Zn3InPt4 in R3m, no. 160
functional: ML-r2SCAN
plasma frequency: 6.6 eV

AgSr2Si in Cmcm, no. 63
functional: ML-r2SCAN
plasma frequency: 2.4 eV